Estimated by a model fitted to DFT

With estimated r2SCAN+rVV10, we obtain for a C2/m TaAs$_{2}$(10$\bar{1}$)/R$\bar{3}$m Ti$_{5}$Al$_{2}$C$_{3}$(0001) junction a work of interfacial separation of 3.38 J m-2.
Calculations on P-6m2 MoP(10-10) on P42/mnm SnO2(100) with estimated r2SCAN+rVV10 (remark: this method failed a lab check: work of separation) yield a work of interfacial separation of 1.09 J m-2.
With estimated r2SCAN+rVV10, we obtain for a Pnma SrRuO$_{3}$(100)/Cmcm CaAg(001) junction a work of interfacial separation of 2.74 J m-2.
Calculations on P4/nmm ZrSiSe(001) on P42/mnm MoO2(100) with estimated r2SCAN+rVV10 yield a work of interfacial separation of 0.3 J m-2.
With estimated r2SCAN+rVV10, we obtain for a Pnma PdGe(011)/Cmcm InVO$_{4}$(011) junction (remark: this method failed a lab check: work of separation) a work of interfacial separation of 0.99 J m-2.
Calculations on a P2$_{1}$/c Ag$_{2}$SiS$_{3}$(10$\bar{1}$)/Pbam Pb$_{3}$O$_{4}$(110) junction with estimated r2SCAN+rVV10 yield a work of interfacial separation of 0.4 J m-2.
With estimated r2SCAN+rVV10, we obtain for Fm-3m LaH2(111) on Fm-3m Pb(111) a work of interfacial separation of 1.1 J m-2.
With estimated r2SCAN+rVV10, we obtain for a P6$_{3}$/mmc Cr$_{2}$AlC(0001)/Pca2$_{1}$ ZrO$_{2}$(210) junction (remark: this method failed a lab check: work of separation) a work of interfacial separation of 1.85 J m-2.
With estimated r2SCAN+rVV10, we obtain for a Fm$\bar{3}$m BaTe(100)/R$\bar{3}$c GaBO$_{3}$(10$\bar{1}$4) junction a work of interfacial separation of 0.51 J m-2.
With estimated r2SCAN+rVV10, we obtain for Pm-3m SrMg(110) on P-6m2 ZrTe(10-10) a work of interfacial separation of 1.09 J m-2.
Calculations on a Cmcm YGe$_{3}$(010)/Cm InGa$_{3}$N$_{4}$(010) [wurtzite (11-20)] junction with estimated r2SCAN+rVV10 (remark: this method failed a lab check: work of separation) yield a work of interfacial separation of 2.73 J m-2.
With estimated r2SCAN+rVV10, we obtain for a P4$_{2}$/mnm TaO$_{2}$(110)/I4/mmm SrO$_{2}$(001) junction (remark: this method failed a lab check: work of separation) a work of interfacial separation of 0.83 J m-2.